Output of a DFT surrogate for possibly hypothetical materials (not simulated directly):

ML-r2SCAN predicts that the (210) surface plane of trippkeite copper(II) metaarsenite (from the bulk band edges) has an ionization energy of 6.11 eV.
ML-HSE06 gives the (11-2) surface of Ba4Sr6Be5W5O30 (P21/c) (from the bulk band edges) an ionization energy of 7.03 eV.